Within ML-r²SCAN+rVV10, CoPt(001) with a NiB(010) overlayer (remark: this method failed a lab check) is found to have a work of separation of 3.83 J/m^2.
the amorphous Nb0.7Si0.3O2.35/Ge heterojunction was studied in ML-r²SCAN with hybrid band edges (remark: a learned potential made the glass; this method failed a lab check), where its conduction band offset Ec(Nb0.7Si0.3O2.35) − Ec(Ge) equals 1.29 eV.